Estimates, from a fitted model

# ML-estimated atomic volume [Å³]; ML-estimated bulk modulus [GPa]; ML-estimated ΔH_f [eV/atom]
CrH2Pb2Cl3O2 is 18.32 29.7 -1.25
BaCr6S8 (barium chromium sulfide) is 18.11 68 -1.09
Yb9V3Ta6O19 (ytterbium vanadium tantalum oxide) is 12.52 169 -2.87
BaTi0.93Zr0.07O3 is 12.96 122 -3.46
intermetallic Eu0.49Y2.51In5 (#63) is 25.7 61 -0.60
BaLu2H8Os is 11.71 62 -0.61
LiSe3O9 is 13.60 30.5 -0.86
Gd3Ti2S8I (C2/c) is 22.5 55 -1.85
Ba13La8Zn4Pt4O37 is 15.56 116 -2.75
Cs2LiFeSr6N6 (#225) is 23.0 44.8 -0.62
Na3CuF6 (sodium copper fluoride) is 12.28 44.9 -2.50
Cs2KWF6 (cesium potassium tungsten fluoride) is 19.54 37.4 -2.85
Rb0.3Cs5.7Cl4O is 38.0 16.6 -1.97
RbGdSe2O8 is 15.72 41.0 -1.77
LuScV2O8 (lutetium scandium vanadium oxide) (#141) is 12.44 152 -3.11
CrAg3ClS4 is 21.7 38.0 -0.45
CsMnC3P3 is 22.6 21.5 0.13
C8H4P4Re2O is 15.90 16.2 0.08
GaH6BrO4 is 11.20 24.3 -1.25
CsTiI3 (cesium titanium iodide) is 39.8 13.4 -1.34
Hg2NF is 17.77 55 -0.33
Ba6SO5 is 23.5 62 -2.77
intermetallic LaGa3 is 21.6 67 -0.59
Hf0.17Zr0.83SiO4 is 10.94 230 -3.53
K3NdO4 (potassium neodymium oxide) is 18.64 51 -2.09
BaReO3 (barium rhenium oxide) is 13.18 163 -2.37
NaBeF3 is 11.59 39.6 -3.38
K3NiH5 (potassium nickel hydride) is 16.67 17.2 -0.27
Zn0.04Ni0.96SO3 is 11.41 77 -1.32
H6N6Na is 9.77 14.0 0.02
Cu2MoCl5O is 22.1 20.2 -1.04
ZnH8Cl2O4 is 11.02 23.0 -1.13